Ca5Ga2As6 (space group Pbam), Te on As's site, in the growth that favours it most | ML-r²SCAN with HSE06 band edges (remark: further charges may be stable) | formation energy with Fermi level in mid gap: 1.0 eV
AgIn$_{3}$As$_{2}$Te$_{2}$ (space group P$\bar{4}$m2, no. 115), Br in an interstitial position | an ML model of the study of a defect (r²SCAN+rVV10, against HSE06's band edges) (remark: further charges may be stable) | defect's formation energy in mid-gap, under the growth that favours it: 2.1 eV